crystal; space group; method; 66 component of the elastic stiffness tensor in Voigt notation [GPa]
AgScCaTe3; P21/m, No. 11; ML-r2SCAN+rVV10; 27.3
MgLa2Ta2N6; I4/mmm; ML-r²SCAN; 149.1